Output of a DFT surrogate for known or invented materials (not simulated directly)

Calculations on Nb8SnP7Rh8 [Pmmm, orthorhombic] with ML-r²SCAN yield a bulk elastic modulus of 223 GPa.